crystal, space group, system, theory, remark, result
Be(0001) on NbB(010) (CrB structure), -, -, ML-r2SCAN+rVV10, this method failed a lab check, ideal work of separation (W_sep) 4.04 J/m²
Ge10H12C5N3O12, P21/c, at 300 K, ML-r2SCAN, -, lattice thermal conductivity κ_pure of isotopically pure material 1.94 W/mK
Au4PtBa7, Cm, -, ML-r2SCAN, -, Drude plasma frequency 1.96 eV
AlAuTe2, I-42d, -, ML-HSE06+D3, -, formation energy from the elements -0.32 eV atom⁻¹
In0.5625Al0.4375P/GaP on Zn0.875Cd0.125Se(001), -, -, ML-HSE06 with spin–orbit coupling, this method failed a lab check, ΔE_v (first layer relative to the second layer) -0.45 eV
TiCuF6, R-3, T = 300 K, ML-r2SCAN, -, lattice thermal conductivity κ_pure of isotopically pure material 3.7 W/mK
ReGdB4, Pbam, -, ML-r2SCAN, -, estimated E_g 0.00 eV
orthorhombic GeSe(001)/orthorhombic InGaN2(100) [wurtzite (11-20)] heterointerface, -, -, ML-r2SCAN+rVV10 with HSE06 band edges, -, ΔE_v (film relative to the substrate) 1.05 eV
LiTa2Fe4P3O19, Cm, -, ML-r2SCAN+U and HSE06, -, static dielectric constant κ 13.9
UCaAg2Se4, P2/m, -, ML-r2SCAN+rVV10, -, effective mass of electrons 3.8 m₀
(0001) MgRh surface, R-3m, -, ML-RPBE, -, H adsorption energy (RPBE) -0.67 eV
Cr6Sb8O25, P-1, -, ML-r2SCAN+U, without LO-TO splitting, highest Γ-point phonon frequency 798 cm⁻¹
junction between AgNbO3 and KNbO3 on a (001) Ba0.5Pb0.5HfO3 substrate, -, -, an ML model of a dielectric-dependent hybrid with spin–orbit coupling, this method failed a lab check, ΔE_c (second layer relative to the first layer) -0.02 eV
In(001)/ML ZrSe2 junction, -, -, ML-r2SCAN+rVV10, -, work per unit area to rigidly separate the interface 0.50 J/m²
BiSeBr, C2/m, -, ML-r2SCAN+rVV10, -, effective mass of electrons 0.31 m₀
InMgAgSe3, Cm, -, ML-HSE06, -, estimated E_g 1.20 eV